tetragonal RaV2O6 (I-4m2) by ML-r2SCAN+rVV10 => isotopically pure average lattice thermal conductivity at 300 K (r2SCAN, BTE) 1.5 W/(m K)
tetragonal LiI3O8 (P-4), at 300 K by ML-r2SCAN meta-GGA => κL (isotopically pure) 1.1 W/(m K)
Ba6Al2Mo3As6N6 (P21), at 300 K by ML-r2SCAN meta-GGA => κL (isotopically pure) 2.0 W/(m K)
rhombohedral Cs8Ti3PtO12 (R-3m), at 300 K by ML-r2SCAN meta-GGA => κL (isotopically pure) 0.6 W/(m K)
tetragonal ZnCdGe2As4 (I-4), temperature: 300 by ML-r2SCAN meta-GGA => isotopically pure average lattice thermal conductivity at 300 K (r2SCAN, BTE) 11 W/(m K)
monoclinic Nd2MoO4(SeO3)2 (P2_1/m) by ML-r2SCAN meta-GGA => isotopically pure average lattice thermal conductivity at 300 K (r2SCAN, BTE) 1.7 W/(m K)
rhombohedral ZnGe2Se (R3m), at 300 K by ML-r2SCAN+rVV10 => κL (isotopically pure) 16 W/(m K)
monoclinic ordered Zn0.5Cd0.5S (C2/c), at 300 K by ML-r2SCAN+rVV10 => κL (isotopically pure) 2.6 W/(m K)
Mg2MnO4 (P4122), at 300 K by ML-r2SCAN+U => κL (isotopically pure) 26 W/(m K)
RbZr2(PO4)3 (R-3c), at 300 K by ML-r2SCAN meta-GGA => κL (isotopically pure) 1.5 W/(m K)
monoclinic TaO2F (Cc) by ML-r2SCAN meta-GGA => isotopically pure average lattice thermal conductivity at 300 K (r2SCAN, BTE) 5 W/(m K)
monoclinic PdSnSe3 (C2/m), at 300 K by ML-r2SCAN+rVV10 => κL (isotopically pure) 6 W/(m K)
tetragonal Ag2ScZn2AlTe2O12 (I4_1/acd), temperature: 300 by ML-r2SCAN meta-GGA => isotopically pure average lattice thermal conductivity at 300 K (r2SCAN, BTE) 2.1 W/(m K)
triclinic B17H17S2 (P-1) by ML-r2SCAN meta-GGA => isotopically pure average lattice thermal conductivity at 300 K (r2SCAN, BTE) 1.5 W/(m K)
FeSeS (Pmn21), at 300 K by ML-r2SCAN meta-GGA => κL (isotopically pure) 33 W/(m K)
CrTiVSe4 (Cm), temperature: 300 by ML-r2SCAN meta-GGA => isotopically pure average lattice thermal conductivity at 300 K (r2SCAN, BTE) 7 W/(m K)